These calculated values have been blurred a little, so none is exact

{"formula": "monoclinic HfO2", "case": "Zr_Hf substitutional defect and a single Y atom replacing Hf side by side", "xc": "approximate HSE06", "E(0/-1) − E_VBM [eV]": 0.47}
{"formula": "Hf0.5Zr0.5O2 in hafnia's polar orthorhombic form, with Hf and Zr in alternate (001) planes", "case": "nearest-neighbour configuration of Ga on the Hf sublattice and Ga at a site normally held by Hf", "xc": "approximate HSE06", "remark": "the host may rearrange around Ga_Hf–Ga_Hf(+1); a lower state of Ga_Hf–Ga_Hf(+1) may be missing; the host may rearrange around Ga_Hf–Ga_Hf(0)", "location of ε(+1/0) above the valence band edge [eV]": 0.97}
{"formula": "2H-AlN", "case": "complex of a Ge atom occupying an Al site and S substituting for N", "xc": "approximate HSE06", "ε(-1/-2) referenced to the valence band edge [eV]": 5.36}
{"formula": "theta-Al2O3", "case": "vacancy left by a missing O atom in the first coordination shell of one Ga atom in place of a host Al atom", "xc": "approximate HSE06", "remark": "Ga_Al–v_O(+2) has rearranged away from the named sites", "(+2/0) level measured from the valence band maximum [eV]": 2.62}
{"formula": "wurtzite GaN", "case": "Ca_Ga-Li_Ga complex", "xc": "approximate HSE06", "ε(-2/-3) − E_V [eV]": 1.96}